InTe [C2/m, #12], In/Te site exchange, charge: 0 | ML-r²SCAN+rVV10 | defect formation energy E_form of a closely spaced antisite pair 2.23 eV
hexagonal Co(10-10)/orthorhombic CoAsS(010) stack | ML-r²SCAN+rVV10 with HSE06 band edges (remark: this method failed a lab check) | n-type barrier height 0.75 eV
Cu7PdO6 [C2/m, #12] | ML-r²SCAN+U+rVV10 | bulk modulus K 137 GPa
interface of AlAsSb (Sb fraction 0.1875) with AlGaP (Al fraction 0.5) grown on Ge(110) | ML-HSE06 with spin–orbit coupling (remark: this method failed a lab check) | conduction band offset E_c(second layer) − E_c(first layer) 0.08 eV
CoNi6Cu2 [P-6m2, #187] | ML-DFT (r2SCAN) | room-temperature resistivity 3.62 uOhm cm
single-layer phosphorene/As(01-12) | ML-r²SCAN+rVV10 with HSE06 band edges (remark: this method failed a lab check) | n-type barrier height 0.61 eV
interface of GaAsP (P fraction 0.5625) with Al0.375Ga0.625As0.75P0.25 grown on GaAs0.5625P0.4375(001) | ML-HSE06 with spin–orbit coupling (remark: this method failed a lab check) | conduction band offset E_c(second layer) − E_c(first layer) -0.09 eV
Al-N glass (16 at.% N, balance Al, density 2.351 g/cm³) | ML-r²SCAN+rVV10 (remark: a learned potential made the glass) | formation energy E_f -0.20 eV per atom